| crystal | theory | GB segregation free energy [eV] |
|---|---|---|
| Ti solute in Cu at 400 K | ML-r2SCAN | -0.48 |
| Mg solute in Co at 500 K | ML-r2SCAN | -0.54 |
| Se solute in Cu at 700 K | ML-r2SCAN | -0.80 |
| K solute in Ru at 800 K | ML-r2SCAN | -1.70 |